ML estimates for real and hypothetical materials.

ML-r2SCAN gives the (10-1) face of La3PdB2 in P-1, triclinic a meta-GGA (r2SCAN) adsorption energy for *O of -3.19 eV.
ML-r2SCAN gives the (010) surface of Ca2La2Y3 in Cmmm a workfunction of 2.83 eV.